Formula  Symmetry  Functional  E_f [eV per atom]
tetragonal Pd₇SnAs₂  I4/mmm, #139  ML-r2SCAN  -0.4
monoclinic CuCoSe₄  P2₁/c, #14  ML-r²SCAN+D4  -0.2